| formula | space group | system | functional | formation energy [eV] |
|---|---|---|---|---|
| H2Si2O3 | P321 | neutral O vacancy, O-rich | ML-HSE06 hybrid DFT | 4.96 |
| AsSb3S6 | R-3m | neutral vacancy on the sulfur sublattice, S-rich | ML-r2SCAN+rVV10 | 0.87 |
| NbBiO4 | Pbcn | neutral vacancy on the oxygen sublattice, O-rich | ML-r2SCAN meta-GGA | 4.42 |
| In2Ge2O7 | C2/m | neutral vacancy on the oxygen sublattice, O-rich | ML-HSE06 hybrid DFT | 3.18 |
| Al8InY2 | P4/mmm | neutral vacancy on the yttrium sublattice, Y-rich | ML-DFT-LDA | 2.46 |
| Ac6BeO10 | C2/m | neutral O vacancy, O-rich | ML-r2SCAN meta-GGA | 6.19 |
| PaBiCa2O6 | P21/c | neutral vacancy on the oxygen sublattice, O-rich | ML-r2SCAN meta-GGA | 4.92 |
| MgInAlS4 | I-4 | neutral Mg vacancy, Mg-rich | ML-r2SCAN+rVV10 | 6.13 |
| TaGaCa2O6 | Amm2 | neutral vacancy on the oxygen sublattice, O-rich | ML-r2SCAN+U | 5.54 |
| In3GaSb4 | P-43m | neutral Sb vacancy, Sb-rich | ML-r2SCAN+rVV10 | 2.60 |
| BaZnS2 | Pnma | neutral vacancy on the sulfur sublattice, S-rich | ML-HSE06+D3 | 3.40 |
| Mn7B3S6 | P3m1 | neutral vacancy on the sulfur sublattice, S-rich | ML-r2SCAN meta-GGA | 2.91 |
| PtRe3Ba6 | P21/m | neutral vacancy on the rhenium sublattice, Re-rich | ML-r2SCAN meta-GGA | 0.97 |
| Al4SrBaO8 | Imm2 | neutral vacancy on the oxygen sublattice, O-rich | ML-r2SCAN meta-GGA | 6.40 |
| Pt7SnS8 | R3m | neutral vacancy on the tin sublattice, Sn-rich | ML-r2SCAN+rVV10 | 2.03 |
| MgZr2Ba6 | C2/m | neutral vacancy on the barium sublattice, Ba-rich | ML-r2SCAN meta-GGA | 0.97 |
| TlP | F-43m | neutral vacancy on the thallium sublattice, Tl-rich | ML-r2SCAN+rVV10 | 2.28 |
| Nb4SrO11 | P6322 | neutral vacancy on the oxygen sublattice, O-rich | ML-r2SCAN meta-GGA | 4.59 |
| Zr3Al | Pm-3n | neutral Al vacancy, Al-rich | ML-r2SCAN meta-GGA | 3.60 |
| Ga16Co3Gd4 | P4/mmm | neutral vacancy on the cobalt sublattice, Co-rich | ML-r2SCAN meta-GGA | 1.34 |
| FeNiSe4 | P21/c | neutral vacancy on the nickel sublattice, Ni-rich | ML-r2SCAN+rVV10 | 1.12 |
| KInSb4 | Fdd2 | neutral Sb vacancy, Sb-rich | ML-r2SCAN meta-GGA | 1.11 |
| Li2Zr7Si2SnBi3 | P63/mmc | neutral Zr vacancy, Zr-rich | ML-r2SCAN meta-GGA | 2.07 |
| FeSrF5 | C2/c | neutral vacancy on the strontium sublattice, Sr-rich | ML-r2SCAN meta-GGA | 13.33 |
| PdZr3N | Cmcm | neutral vacancy on the nitrogen sublattice, N-rich | ML-r2SCAN meta-GGA | 4.53 |
| Co3Si4 | C2/m | neutral vacancy on the cobalt sublattice, Co-rich | ML-r2SCAN meta-GGA | 1.57 |
| Zn3MnB4 | Pm | neutral vacancy on the manganese sublattice, Mn-rich | ML-r2SCAN meta-GGA | 1.86 |
| In2Ge2S3 | R-3m | neutral vacancy on the germanium sublattice, Ge-rich | ML-r2SCAN+rVV10 | 1.45 |
| Co5Fe4 | I4/mmm | neutral vacancy on the cobalt sublattice, Co-rich | ML-r2SCAN meta-GGA | 2.06 |
| Zn8Pd4La | I4/mmm | neutral vacancy on the lanthanum sublattice, La-rich | ML-r2SCAN meta-GGA | 2.96 |
| SnInTi2C | P3m1 | neutral vacancy on the indium sublattice, In-rich | ML-r2SCAN meta-GGA | 1.16 |
| Ni2La4N | C2/m | neutral vacancy on the nitrogen sublattice, N-rich | ML-r2SCAN meta-GGA | 3.19 |